{"compound": "KLaP2S7", "space_group": "P2_1/c", "method": "ML-r2SCAN shifted to the HSE06 gap + SOC", "refractive index extrapolated to infinite wavelength": 2.20}
{"compound": "Lu4Ti9ZnGa2O28", "space_group": "P-62c", "method": "ML-r2SCAN shifted to the HSE06 gap", "refractive index extrapolated to infinite wavelength": 2.15}